Estimates, from a fitted model

LaTiTaRh6O15: ML-estimated static dielectric constant = 17

ErCd: ML-estimated melting point = 1404 kelvin

K2CaP4O12: ML-estimated coefficient of linear thermal expansion = 20 10⁻⁶ K⁻¹

RbNa2As: ML-estimated total thermal conductivity = 1.27 W/m·K

TiO(WO4): ML-estimated band gap energy = 2.44 electron-volts

Mn3N1.755O0.195: ML-estimated formation enthalpy = -0.48 eV/atom

CuMg(SiO3)2: ML-estimated longitudinal sound speed = 7.3 km/s

CaIr0.72Pt0.28O3: ML-estimated highest phonon frequency = 660 cm-1